Surrogate-model predictions

compound, space group, case, functional, remark, result
monoclinic HfO2, -, single Be atom replacing Hf with the C_O substitutional defect as its nearest neighbour, ML-estimated HSE06, shallow levels aren't counted, ε(+2/0) − E_V 3.51 eV
beta-Ga2O3, C2/m, Se on O's site next to Ti on Ga's site, ML-estimated HSE06, shallow levels aren't counted, transition level above valence band (+5/+3) 0.51 eV
HfZrO4, Pc, "complex of substitutional In on the Hf sublattice and a missing Hf atom, an ordered alloy", estimated HSE06, shallow levels aren't counted, (-2/-3) level measured from the valence band maximum 1.94 eV
3C-SiC, -, Li_Si-O_C complex, ML-predicted HSE06, shallow levels aren't counted, E(+1/0) − E_VBM 0.31 eV